Machine-learning estimates, not calculations

MnAl(001)/Zn₃P₂(001) stack | ML-predicted r²SCAN+rVV10 (remark: this method failed a lab check: work of separation) | work of separation: 2 J/m²
AcH₂(110)/Cu₂O(111) stack | ML-predicted r²SCAN+rVV10 (remark: this method failed a lab check: work of separation) | work of separation: 1.9 J/m²
Pm-3m HoTl(111) on P63/mmc Mg(0001) | ML-predicted r²SCAN+rVV10 | work of separation: 1.48 J/m²
Fd-3m Ca2Nb2O7(110) on P2/c ScNbO4(110) | ML-predicted r²SCAN+rVV10 | work of separation: 1.13 J/m²
Ca₂SnO₄(010)/MgAl₂Se₄(0001) stack | ML-predicted r²SCAN+rVV10 | work of separation: 0.34 J/m²
SnO₂(100)/MgCN₂(011̄2) stack | ML-predicted r²SCAN+rVV10 | work of separation: 0.68 J/m²
PdCoO₂(011̄5)/ScAs(100) stack | ML-predicted r²SCAN+rVV10 | work of separation: 2.04 J/m²
Ru₄Si₃(001)/PtIn₂(111) stack | ML-predicted r²SCAN+rVV10 | work of separation: 2.55 J/m²
Co₂B(110)/LiPb(101̄1) stack | ML-predicted r²SCAN+rVV10 | work of separation: 2.77 J/m²
Mo₅Si₃(110)/MgCu₂(110) stack | ML-predicted r²SCAN+rVV10 | work of separation: 3.49 J/m²
Pm-3m SrMg(110) on Cmcm ZrSi2(021) | ML-predicted r²SCAN+rVV10 | work of separation: 1.85 J/m²
tetragonal HfO₂(100)/ZnWO₄(010) stack | ML-predicted r²SCAN+rVV10 | work of separation: 1.17 J/m²
Sn(110)/KAuO₂(011) stack | ML-predicted r²SCAN+rVV10 (remark: this method failed a lab check: work of separation) | work of separation: 0.62 J/m²
Be(0001)/Ti₂O(101̄0) stack | ML-predicted r²SCAN+rVV10 | work of separation: 4.06 J/m²
Fe₃Al(100)/VH₂(110) stack | ML-predicted r²SCAN+rVV10 | work of separation: 4.21 J/m²
Li(110)/ZnF₂(110) interface | ML-predicted r²SCAN+rVV10 (remark: this method failed a lab check: a work of adhesion's change between two substrates) | work of separation: 2.31 J/m²